However they are worded, all statements below give machine-learned estimates of the named method's results, not calculations or measurements. Some random noise has been added.

Going by surrogate HSE06, the binding energy E_b for neutral defects (isolated defects minus complex) for a complex of Pd incorporated on the Si sublattice and P incorporated on the Ge sublattice in zincblende Si0.5Ge0.5 (F-43m, ordered alloy phase) should be 1.8 eV.
The surrogate HSE06 value of the overall cluster binding energy (all species neutral, positive when more stable than the fully separated parts) for a cluster of two As and two S substituted next to a vacancy in diamond cubic elemental silicon (Fd-3m) is 9.0 eV.
For the total binding energy (fully separated minus clustered, neutral charge states throughout) of a vacancy whose nearest neighbours include one Mg and three Be in Si, surrogate HSE06 yields about 5.9 eV.
For Au on Ge's site next to interstitial Ni in zinc-blende SiGe (F-43m, an ordered alloy), the binding energy (positive if they attract) (between neutral defects) at the surrogate HSE06 level of theory is 1.7 eV.
Surrogate HSE06 | a complex of one vacancy and two Al and two Ge on adjoining lattice sites in diamond cubic Si (Fd-3m) | total binding energy (energy released on assembling the neutral cluster from isolated neutral defects) | 3.4 eV
The surrogate HSE06 prediction for the binding energy of the complex (positive if bound) for neutral pair from neutral constituents of Al<sub>Ge</sub>-B<sub>Ge</sub> in diamond-cubic Ge is 0.3 eV.
Surrogate HSE06 pairing energy for neutral pair from neutral constituents (positive if bound) for a pair made of a niobium atom occupying a germanium lattice site and a hafnium atom occupying a silicon lattice site in zincblende GeSi (F-43m, long-range-ordered alloy): about 2.2 eV.
In surrogate HSE06, the interstitial binding energy (relative to the existing neutral cluster and a distant neutral interstitial, positive if bound) associated with the Cr_i defect bound to a single SiV defect in diamond-cubic Ge (Fd-3m) is about 3.84 eV.
At the surrogate HSE06 level, the pair binding energy (neutral pair from neutral constituents, positive means attraction) for a gold–calcium defect pair (Au_i–Ca_Ge) in diamond-cubic Ge is about 2.3 eV.
Property: pairing energy for neutral pair from neutral constituents (isolated defects minus complex); system: Y on Ge's site next to interstitial S in zinc-blende SiGe (F-43m, an ordered alloy); surrogate HSE06 value: 2.5 eV.
Applied to the Au–Cl complex (Au_Ge–Cl_Ge) in Ge, surrogate HSE06 gives the binding energy (positive if they attract) (between neutral defects) as about 1.6 eV.
Evaluating the interstitial detachment energy (cost of moving the added interstitial far from the cluster, all species neutral) for the complex formed when a single Au interstitial joins a single B3V defect in diamond cubic Si (Fd-3m) with surrogate HSE06 gives 4.9 eV.
Surrogate HSE06 interstitial binding energy (relative to the existing neutral cluster and a distant neutral interstitial, positive if bound) for the Cl_i defect trapped by a vacancy decorated with two In on adjacent substitutional sites in Si-I: about 4.0 eV.
This section concerns a cluster of two P and two N substituted next to a vacancy in diamond-cubic germanium (No. 227), whose total complex binding energy (summed formation energies of the neutral constituents minus that of the neutral cluster) in surrogate HSE06 is 6.46 eV.
Next is a pair made of a Nb atom occupying a Si lattice site and Mn at an interstitial site in zincblende SiGe (an ordered alloy), where surrogate HSE06 puts the binding energy (positive if they attract) (between neutral defects) at about 1.07 eV.
